Values estimated by a neural network for materials that may not exist (not first-principles results)

Task: estimate the ML-HSE06+SOC result for MgSe/In0.5Al0.5As0.5P0.5 on AlAs0.625Sb0.375(110) (remark: this method failed a lab check).
Answer: valence-band offset (first layer minus the second layer) -1.56 eV

Q: What does ML-HSE06+SOC give for In0.8125Ga0.1875As/In0.75Ga0.25P0.625Sb0.375, (110) orientation, at the in-plane lattice constant of GaSb (remark: this method failed a lab check)?
A: The valence-band offset (first layer minus the second layer) is -0.15 eV.